Surrogate-model predictions

| compound | functional | W_sep [J m-2] |
|---|---|---|
| LaRu2(110) (Fd-3m) on Ta2AlC(0001) (P63/mmc) | ML-predicted r2SCAN+rVV10 | 4.8 |